ML-PBEsol predicts that Ta2Mn (110) (space group I4/mmm) has an electron work function of 4.69 eV.